At the ML-r²SCAN+rVV10 level, ZnSbH2C5N14 [P2_1/c, #14] shows a hole effective mass of 6.3 m₀. According to ML-DFT-HSE06, Be on B's site in Sr2CaBN3 [P4/mmm] (remark: further charges may be stable) has an ε(0/1-) − Ev of 0.00 eV. According to ML-DFT-r2SCAN, the Rh impurity in Ni at T = 550 K has a free energy of solute segregation to grain boundaries of -0.25 eV. At the ML-DFT-r2SCAN level, the (10-16) surface of Y4SiP3 [P-3m1] shows a surface energy γ of 0.96 J m⁻². At the ML-DFT-r2SCAN level, LaAgAl2Si (lanthanum silver aluminum silicide) [I4mm, #107] shows an estimated energy gap of 0.00 eV. According to ML-r²SCAN+rVV10, Hf0.53Y0.28Si0.19O1.86 glass (remark: a learned potential made the glass) has an E of 122 GPa. At the ML-r²SCAN+rVV10 level, I4/m Hf5Te4(110) on Pm-3m SmRh(100) (remark: this method failed a lab check) shows an interface separation energy of 2.44 J m⁻². At the ML-r²SCAN+rVV10 level, I-4 Ti3Ge(100) on F-43m ZnS(110), fit 2 (remark: this method failed a lab check) shows an interface separation energy of 2.07 J m⁻². At the ML-r²SCAN+rVV10 level, AlSBr [P-1, #2] (remark: without LO-TO splitting) shows an ω_max(Γ) of 524 cm^-1. According to ML-DFT-r2SCAN, PdTe2Cl6 [P-1, #2] has an ε∞ of 4.83. According to ML-r²SCAN+rVV10, a NiB(010) (Cmcm)/Ti3AlC(100) (Pm-3m) stack (remark: this method failed a lab check) has an interface separation energy of 3.55 J m⁻². According to ML-r²SCAN+rVV10, Mg6PoTe2Se6 [P21/c] has a shear elastic modulus of 31.7 GPa.